RhSi on ZnSe(110) | ML-r²SCAN | interfacial energy: 1.60 J m⁻²
Rb2Te3 (Pnma), In substitutional on Te (In(Te)) | ML-r2SCAN+rVV10 with HSE06 band edges (remark: further charges may be stable) | acceptor ionization energy (0/-): 1.04 eV
Ra2ScNbS6 (I4/mmm) | ML-HSE06 | estimated energy gap: 0.91 eV
interface of AgTaO3 with BaZr0.5Sn0.5O3, (001) orientation, at the in-plane lattice constant of BaTiO3 | an ML model of a dielectric-dependent hybrid+SOC (remark: this method failed a lab check) | VBO (AgTaO3 − BaZr0.5Sn0.5O3): 1.05 eV